To the reader: each result here is what a machine-learned model estimates the named functional would give, not a calculation or measurement. Some random noise has been added.

What does surrogate DFT (r2SCAN) give for the solute segregation energy (energy with the dopant at its preferred interface site less that with it in the semiconductor) of an extra Pt atom between lattice sites at the interface of Sn on Si(111) (remark: an idealized interface)? -2.1 eV.
Surrogate hybrid DFT (HSE06) | the Cr$_\text{i}$-Sr$_\text{Ga}$ associate in beta-Ga$_2$O$_3$ | association energy for neutral pair from neutral constituents (positive = bound) | 4.5 eV
When a defect pair of indium-site silicon and indium-site phosphorus (Si_{In}–P_{In}) in CuAu-I ordered As2GaIn (an ordered alloy) is treated with surrogate hybrid DFT (HSE06), the binding energy (positive if they attract) (between neutral defects) is 0.3 eV.
Density functional theory with surrogate DFT (r2SCAN) puts the segregation energy (energy change on moving the dopant from inside the semiconductor to its most stable interface site) for the Ta interstitial sitting between the NbAl3 film and the Si(001) surface (remark: an idealized interface) at -2.8 eV.
With exchange and correlation described by surrogate DFT (r2SCAN), the relaxed adhesion energy (work per area to split the interface, minimized over which surface keeps the impurity) for a layer of TiAl(101) on a substrate of rock salt-structured CaO(001) with B at 13.1 atoms per nm² sandwiched between them (remark: not checked against measurements) is about 1.3 J m⁻².
The surrogate hybrid DFT (HSE06) number for the pairing energy for neutral defects (> 0 is attractive) of Zn on Si's site next to interstitial Al in zinc-blende SiGe (F-43m, an ordered alloy) is 2.48 eV.
The value we adopt for the surrogate hybrid DFT (HSE06) pair binding energy (neutral defects, energy cost of separating the pair) of Co on Ge's site next to interstitial Ti in diamond-cubic Ge (Fd-3m) is 2.4 eV.
Note that the surrogate DFT (r2SCAN) work of separation for Fe(110) on Pt-terminated delafossite-structured PtCoO2(0001) with 2.9e14 atoms/cm² of C trapped beneath the film (remark: not checked against measurements) is 4.8 J m⁻².
With surrogate DFT (r2SCAN), the relaxed separation work for the Cu(111)/rock salt-structured TiN(110) stack with 4.8 atoms of B per square nanometre between the layers (remark: not checked against measurements) is 2.64 J m⁻².
